Estimated by a model fitted to DFT

Q: What does ML-estimated r2SCAN+rVV10 give for IrSi (011) (Pnma) on a BaAl₂Te₄ (100) (P4/nbm) substrate (remark: this method failed a lab check: work of separation)?
A: The interfacial work of separation is 0.5 J/m2.